A fitted model's guesses for known or invented materials

Formula	Symmetry	Functional	Result
Ba₅Ge₂O₁₂	C2/m	ML-r2SCAN	E-modulus 92 GPa
RaCoO2	R-3m	ML-r2SCAN+U	d ln M/d ln V 0.11